Surrogate-model predictions

In on B's site next to N on As's site in cubic BAs (space group F-43m) was studied in ML-estimated HSE06, where its Fermi-level-dependent binding energy at the conduction band's bottom equals 1.09 eV.
Within surrogate HSE06, Li replacing a Zr atom paired with substitutional Si on the Zr sublattice in Hf0.5Zr0.5O2 in hafnia's polar orthorhombic form, with Hf and Zr in alternate (001) planes (remark: shallow levels aren't counted) is found to have a transition level above valence band (-1/-3) of 1.84 eV.
Within ML-estimated HSE06, a pair made of S on the C site and vanadium at an interstitial site in 4H-carborundum is found to have a pair binding energy (positive if bound) for S_{C}^{0} + vanadium_{i}^{0} -> (S_{C}–vanadium_{i})^{0} of 1.31 eV.
Within ML-HSE06, Sn substituting for Ge immediately neighbouring La substituting for Ge in SiGe, ordered as zinc blende (the real alloy is random) (remark: shallow levels aren't counted) is found to have a (0/-1) level measured from the valence band maximum of 0.58 eV.
Within ML-HSE06, Re on Ca's site next to interstitial H in fluorite CaF2 (remark: shallow levels aren't counted) is found to have a (+2/+1) level measured from the valence band maximum of 4.68 eV.
Within surrogate HSE06, the nearest-neighbour pair of Cl substituting for O and substitutional Lu on the La site in hexagonal La2O3 is found to have a binding energy of the neutral pair of 0.46 eV.
Within ML-predicted HSE06, a vacancy on the O sublattice in the first coordination shell of a single Mn interstitial in polar orthorhombic HfO2 (remark: shallow levels aren't counted) is found to have a transition level above valence band (-1/-2) of 5.33 eV.
A complex of a single Al atom replacing W and Ta at a site normally held by W at nearest-neighbour separation in 2H-WS2 was studied in ML-predicted HSE06, where its charge-neutral pair binding energy equals -0.21 eV.
Within ML-predicted HSE06, S on O's site next to W on In's site in crystalline InGaZnO4, with Ga and Zn ordered in rows is found to have a reaction energy gain for S_O(0) + W_In(+1) → S_O–W_In(+1) of 0.09 eV.
The Cu_i defect with one Be atom in place of a host Ga atom as its nearest neighbour in cubic GaSb was studied in ML-predicted HSE06, where its binding energy evaluated at the conduction band's bottom equals 0.36 eV.
Substitutional As on the Si site in the first coordination shell of a single Sb atom replacing Si in β-Si3N4 (space group P63/m) was studied in ML-predicted HSE06, where its charge-conserving binding energy for As_Si(-1) + Sb_Si(-1) → As_Si–Sb_Si(-2) equals 0.22 eV.
Within ML-predicted r2SCAN, Y_Zn + V_Zn complex [-1] in ZnO (wurtzite) is found to have a migration enthalpy of 1.28 eV.
Within ML-predicted HSE06, the Nb_Zr-Sn_Zr pair in m-ZrO2 (remark: shallow levels aren't counted) is found to have a -2/-3 level, VBM-referenced of 4.79 eV.
Within ML-estimated HSE06, a C_Al substitution paired with lithium at an aluminum site in α-Al2O3 (remark: shallow levels aren't counted) is found to have a ε(-2/-3) − E_V of 5.87 eV.
Within surrogate HSE06, the nearest-neighbour configuration of Sr at a site normally held by In and Zn substituting for In in bixbyite In2O3 is found to have an association energy for Sr_In(-1) + Zn_In(0) → Sr_In–Zn_In(-1) of 0.46 eV.
The nearest-neighbour pair of an extra K atom between lattice sites and one N atom in an interstitial position in 2H-AlN was studied in surrogate HSE06, where its binding energy with the Fermi level at the conduction band's bottom equals 2.33 eV.
A complex of the W_Mo substitutional defect and Cl substituting for S at nearest-neighbour separation in bulk 2H-MoS2 was studied in ML-predicted HSE06, where its binding energy of the neutral pair equals 0.06 eV.
Within surrogate HSE06, Cu in place of one Si atom beside Al on the Zr site in zircon, ZrSiO4 is found to have a binding energy in the neutral charge state of 1.14 eV.
Substitutional Si on the Y site paired with Ti substituting for Y at nearest-neighbour distance in bixbyite Y2O3 was studied in ML-predicted HSE06, where its binding energy (positive if they attract) (Si_Y(-1) + Ti_Y(-1) → Si_Y–Ti_Y(-2)) equals 0.42 eV.
Within surrogate HSE06, Mo hopping via vacancies in GaN (space group P63mc) (wurtzite, on Ga's site, paired with a vacancy of Ga, charge 0) is found to have a migration barrier of 3 eV.
Ru on interstitial sites, q = +2 in cubic BN was studied in ML-predicted r2SCAN, where its energy barrier for diffusion (excluding formation) equals 3.19 eV.
Vacancy-mediated P diffusion in MgO (space group Fm-3m) (rock-salt, on Mg's site, paired with a vacancy of Mg, charge -1) was studied in ML-r2SCAN, where its rate-limiting migration barrier equals 2.71 eV.
A nearest-neighbor pair of a F atom at an interstitial site and a Co interstitial in diamond cubic Si was studied in surrogate HSE06 (remark: shallow levels aren't counted), where its position of the +2/0 level above the VBM equals 0.26 eV.
Within ML-estimated HSE06, the nearest-neighbour configuration of a single Si atom replacing Ge and the O_Ge substitutional defect in germanium (remark: shallow levels aren't counted) is found to have a (-1/-2) level measured from the valence band maximum of 0.71 eV.